Estimates, from a fitted model

Columns: ML-estimated melting point [K]; ML-estimated enthalpy of formation [eV/atom]; ML-estimated mean atomic volume [Å³]; ML-estimated total thermal conductivity [W/(m K)]
Ba3P 990 -0.69 51.0 3.99
Ti₂H₂O₃ 1400 -2.15 8.69 3.44
KCu₂Cl₃ 550 -1.22 23.7 0.423
K2Si5NiO12 1500 -2.84 14.38 2.40
Si2SnRh 1200 -0.34 17.15 17.4
Se₇Au₂ 720 0.01 24.8 1.47
ScH₃ 1200 -0.52 7.72 12.3
Ge₂H₂O₃ 500 -1.19 13.27 2.15
Tb4Nd3 1300 -0.07 32.7 8.2
Mg2Zn5Ga6Se16 1300 -0.89 23.8 2.35
Dy₂₆Ru₈Ag₉ 1200 -0.35 24.3 9.9
BaPd 1200 -0.58 30.4 1.37
RbYb 710 0.02 57.8 6.1
Rb₂In₂HgS₅ 1100 -0.94 28.2 0.82
BaClBr 1100 -2.83 31.3 1.05
SrGa₂SiSe₆ 1200 -1.06 25.3 0.68